Estimates for ideal, clean interfaces

surrogate r2SCAN+rVV10 gives Pnma LaCrO3(100) on Cmc21 Bi2GeO5(100) a work of separation W_sep of 2.19 J m⁻². surrogate r2SCAN+rVV10 gives fcc rhodium(111) with an anti-ThCr2Si2-type La2BiO2(103) overlayer a work of separation W_sep of 2.25 J m⁻². surrogate r2SCAN+rVV10 predicts that orthorhombic lanthanum scandate (001) with a cubic ZrRh3(110) overlayer (remark: this method failed a lab check: work of separation) has a work of separation W_sep of 2.23 J m⁻². surrogate r2SCAN+rVV10 predicts that P21/m HfTe3(001) on Pbcn FeAl3Si2(001) has a work of separation W_sep of 1.04 J m⁻².